Surrogate-model predictions for real and hypothetical materials

Compound; Symmetry; System; Functional; Result
La6MnLi2; P-62m; (11-20) surface; ML-RPBE; adsorption energy of CO by RPBE -2.18 eV
SrCo2Al3; Cmcm; (100) surface; an ML model of the study of adsorption in HSE06 (starting from r²SCAN's structures); adsorption energy of S by HSE06 -2.84 eV
Nb12Al3Sb; Pmmm; (110) surface; ML-RPBE; adsorption energy of CO by RPBE -2.51 eV
KOs2O6; P-1; (001) surface; ML-RPBE; adsorption energy of H by RPBE -0.77 eV
Ag4AuGa4; I4/mmm; (001) surface; ML-r2SCAN meta-GGA; adsorption energy of O by r2SCAN 0.81 eV
HfCo3C2; P-31m; (0001) surface; ML-RPBE; adsorption energy of N by RPBE -0.43 eV
Sc4NiRh6As6; Im-3m; (110) surface; ML-RPBE; adsorption energy of N by RPBE -0.47 eV
Np2Rh17; R-3m; (0001) surface; ML-RPBE; adsorption energy of H by RPBE -0.50 eV